Calculated results with some random noise added

hexagonal La2O3 (P-3m1), Hf on La's site next to a vacancy of La by approximate DFT-HSE06 => triple acceptor level (−2/−3) below E_c 0.3 eV
CaF2 (calcium difluoride) (Fm-3m), sodium-oxygen pair (Na_Ca–O_F) by approximate DFT-HSE06 (remark: the host may rearrange around Na_Ca–O_F(+1); the host may rearrange around Na_Ca–O_F(0)) => donor level (+1/0) below E_c 8.08 eV
rutile TiO2 (P42/mnm), F on O's site next to a vacancy of Ti by approximate DFT-HSE06 (remark: sensitive to the host's soft mode; F_O–v_Ti(+2) can rearrange into a lower defect; the host may rearrange around F_O–v_Ti(+2); a lower state of F_O–v_Ti(+2) may be missing; the host may rearrange around F_O–v_Ti(+1); F_O–v_Ti can rearrange into a lower defect) => double donor level (+2/+1) below E_c 3.52 eV
α-Al2O3 (R-3c), Y on Al's site next to interstitial O by approximate DFT-HSE06 => double donor level (+2/+1) below E_c 7.2 eV
hafnon (hafnium(IV) silicate), fluorine-nitrogen pair (F_O–N_O) by approximate DFT-HSE06 (remark: the host may rearrange around F_O–N_O(-2)) => transition level (0/−2) below E_c 1.16 eV
β-trisilicon tetranitride, aluminum-hafnium pair (Al_Si–Hf_Si) by approximate DFT-HSE06 => acceptor level (0/−1) below E_c 4.99 eV
ordered Hf0.5Zr0.5O2 (Pc), gallium-lanthanum pair (Ga_Hf–La_Zr), ordered alloy structure by approximate DFT-HSE06 (remark: the host may rearrange around Ga_Hf–La_Zr(0)) => transition level (0/−2) below E_c 4.2 eV
bromellite (beryllium monoxide), lithium-lithium pair (Li_Be–Li_Be) by approximate DFT-HSE06 => acceptor level (0/−1) below E_c 8.81 eV
cuprite red copper oxide, zinc-zinc pair (Zn_Cu–Zn_Cu) by approximate DFT-HSE06 (remark: the host may rearrange around Zn_Cu–Zn_Cu(-1)) => acceptor level (0/−1) below E_c 0.25 eV
ZnO (zinc monoxide), zinc vacancy (V_Zn) by approximate DFT-HSE06 => acceptor level (0/−1) below E_c 2.13 eV
α-quartz germanium(IV) oxide, nitrogen-hydrogen pair (N_O–H_i) by approximate DFT-HSE06 => donor level (+1/0) below E_c 3.93 eV
cubic diamond (carbon), tin-vacancy pair (Sn_C–V_C) by approximate DFT-HSE06 => double donor level (+2/+1) below E_c 4.81 eV